| Compound | Symmetry | System | Functional | Remark | Result |
|---|---|---|---|---|---|
| Sc2Si2O7(010)/SiC(100) [F-43m] junction, coincidence cell 2 | - | - | ML-r2SCAN+rVV10 | this method failed a lab check | W_sep 2.4 J/m² |
| IrO2(110)/WS2(0001) junction | - | - | ML-r2SCAN+rVV10 | this method failed a lab check | W_sep 0.5 J/m² |
| Ge4SeS2O | P21/m | - | ML-r2SCAN+D4 | - | G 19 GPa |
| Li2USnSe4 (lithium uranium tin selenide) | #10 | samarium-on-uranium substitution (Sm_U) | ML-r2SCAN with HSE06 band edges | further charges may be stable; 4f levels left out | charge-state transition level (0/−) referenced to the VBM 0.1 eV |
| a-Ge0.58Y0.42O1.415N0.25 | - | - | ML-r2SCAN+rVV10 | a learned potential made the glass | energy of formation from the elements -2.4 eV per atom |
| Si11H12F3NO3 | #148 | - | ML-r2SCAN+rVV10 | - | effective mass of electrons 2.1 m0 |
| La4Y2Sc18TiNi2 | #119 | - | ML-DFT-r2SCAN | - | ΔHf 0.0 eV per atom |
| LiPd3 | Pm-3m | (331) surface | ML-RPBE | - | adsorption energy of atomic oxygen at the GGA-RPBE level 0.8 eV |
| SiSe2 | Pbam | Bi on Se's site, in the growth that favours it most | ML-r2SCAN+rVV10 with HSE06 band edges | further charges may be stable | formation energy (EF = Eg/2) 1.7 eV |
| LiBa4Co3C4 | Fmmm | - | ML-DFT-r2SCAN | - | bulk elastic modulus 55 GPa |
| La(111)/TiO2-terminated SrTiO3(001) (cubic perovskite structure) interface | - | - | ML-r2SCAN+rVV10 with HSE06 band edges | - | n-type SBH -0.1 eV |
| NiSiO4 | #1 | - | ML-r2SCAN+U | - | predicted bandgap energy 0.8 eV |
| CeSi5 | Immm | (110) surface | ML-DFT-r2SCAN | - | workfunction 4.0 eV |
| BaSrY2S5 (barium strontium yttrium sulfide) | #55 | - | ML-DFT-r2SCAN | - | bulk elastic modulus 57 GPa |
| Li7Mg2 intermetallic | #164 | - | ML-DFT-r2SCAN | - | G 8 GPa |
| BiV2Te3I | #156 | - | ML-r2SCAN+rVV10 | without LO-TO splitting | highest Γ-point phonon frequency 244 cm⁻¹ |